Estimated by a model fitted to DFT

Formula; Method; Remark; Result
orthorhombic Ag2O3(010)/tetragonal CaMoO4(001); ML-estimated r2SCAN+rVV10; -; work of separation (WoS) 1.1 J/m²
Ce(001) bonded to wolframite-type MgWO4(−111); ML-estimated r2SCAN+rVV10; this method failed a lab check: a work of adhesion's change between two substrates; interfacial cleavage energy 2.2 J/m²